| formula | symmetry | case | functional | remark | result |
|---|---|---|---|---|---|
| Fm-3m YSe (100)/R-3m Bi2Te2Se (0001) stack | - | - | ML-r²SCAN+rVV10 with HSE06 band edges | this method failed a lab check | Schottky barrier Φn -1.00 eV |
| Ta3Sn/InGaAs2 (001) stack | - | - | ML-r²SCAN with HSE06 band edges | this method failed a lab check | Schottky barrier Φn -0.01 eV |
| Al2O3-Y2O3-SiO2 glass (molar ratio 40.4:35.1:24.6) | - | - | ML-DFT-r2SCAN | a learned potential made the glass | formation energy -3.38 eV atom⁻¹ |
| NaSbO3/LaScO3 on NdScO3(001) | - | - | an ML model of a dielectric-dependent hybrid + SOC | this method failed a lab check | barrier height for electrons going from NaSbO3 to LaScO3 3.86 eV |
| TiSiOF6 | P1 | - | ML-DFT-r2SCAN | - | mean linear CTE at room temperature 25.0 ×10⁻⁶ K⁻¹ |
| Ta2TiAlMo2N8 | P2/m | (001) surface | ML-DFT-PBEsol | - | vacuum work function 5.42 eV |
| Nb2RhGa | Pmmm | - | ML-r²SCAN, from the Fermi surface | - | direction-averaged plasma frequency 5.80 eV |
| Ni5Cu4 | I4/mmm | - | ML-DFT-r2SCAN | - | elastic shear modulus 77 GPa |
| LuTlZn2AgAs2S8 | P-1 | - | ML-HSE06+D3 | - | estimated band gap 1.33 eV |
| Pm-3m PrCd (100)/P6_3/mmc InGaO3 (0001) stack | - | - | ML-r²SCAN+rVV10 with HSE06 band edges | this method failed a lab check; 4f levels left out | Schottky barrier Φn -0.51 eV |
| CsNaSiO3 | C2/c | (101) facet, from the bulk band edges | ML-DFT-r2SCAN | - | valence band maximum below the vacuum level 4.58 eV |
| LiPbF3 | Amm2 | (100) facet | ML-r²SCAN+rVV10 | - | E_surf 0.57 J/m2 |
| amorphous H65Ti28Al7 oxide | - | - | ML-r²SCAN+rVV10 | a learned potential made the glass | formation energy -2.38 eV atom⁻¹ |
| Al0.75Ga0.25P/In0.375Al0.625As0.25P0.75, strained to Al0.8125Ga0.1875P (001) | - | - | ML-HSE06 + SOC | this method failed a lab check | barrier height for holes going from Al0.75Ga0.25P to In0.375Al0.625As0.25P0.75 -0.45 eV |
| rutile-structured TiO2 (101)/Y (0001) interface | - | - | ML-r²SCAN+rVV10 with HSE06 band edges | - | Schottky barrier Φn 0.36 eV |
| Cmcm ScGe(001) on I-42d CuGaS2(110) | - | - | ML-r²SCAN+rVV10 | this method failed a lab check | work of separation 1.33 J/m2 |
| ThO2 (111)/Re (0001) interface | - | - | ML-r²SCAN+rVV10 with HSE06 band edges | - | Schottky barrier Φn 2.26 eV |
| Au2HfNi6 | Cmmm | - | ML-DFT-PBEsol | - | intrinsic resistivity at 300 K 13.9 μΩ cm |
| Te44Sb39Si17 glass | - | - | ML-r²SCAN+rVV10 | a learned potential made the glass | Young's modulus E 22.9 GPa |
| B2TeSe2 | I4_1md | (110) facet, from the bulk band edges | ML-r²SCAN+rVV10 | - | valence band maximum below the vacuum level 5.14 eV |
| I4/mcm Mo5Ge3(101) on P63mc AlN(11-20) | - | - | ML-r²SCAN+rVV10 with HSE06 band edges | this method failed a lab check | Schottky barrier Φn 2.68 eV |
| Pm-3m NbO (100) grown on P-4m2 AlGaAs2 (100) [zincblende (110)] | - | - | ML-r²SCAN+rVV10 | this method failed a lab check | work of separation 2.25 J/m2 |
| InAl2As3 | Cc | - | ML-DFT-r2SCAN | - | average lattice thermal conductivity κL at room temperature without isotope scattering (Boltzmann transport equation, r2SCAN) 20.6 W m⁻¹ K⁻¹ |
| Td-MoTe2/single-layer Sb2Te3 contact | - | - | ML-r²SCAN+rVV10 with HSE06 band edges | this method failed a lab check | Schottky barrier Φn 0.32 eV |
| Y3TaO7 | Cmcm | - | ML-DFT-r2SCAN | - | bulk modulus 165 GPa |
| Bi2O3-WO3-ZrO2 glass (molar ratio 23.5:40.7:35.8) | - | - | ML-DFT-r2SCAN | a learned potential made the glass | static dielectric constant 19.1 |
| AuCoAgGa | F-43m | - | ML-DFT-r2SCAN | - | bulk modulus 130 GPa |
| Cs4KZn2Te3As3 | P-6m2 | - | ML-r²SCAN, quasi-harmonic to first order | - | mean linear thermal expansion coefficient at room temperature from r2SCAN 23.7 ×10⁻⁶ K⁻¹ |
| Pt2Si (101)/Sn (100) interface | - | - | ML-r²SCAN+rVV10 | this method failed a lab check | work of separation 1.93 J/m2 |
| Ca3SiS | Pnma | - | ML-DFT-r2SCAN | - | average lattice thermal conductivity κL at room temperature without isotope scattering (Boltzmann transport equation, r2SCAN) 2.13 W m⁻¹ K⁻¹ |
| AlW2O6 | P-1 | (10-3) facet | ML-DFT-r2SCAN | - | E_surf 1.39 J/m2 |
| Rb2Nb40Sb11Te4I2 | Imm2 | - | ML-DFT-PBEsol | - | estimated band gap 0.00 eV |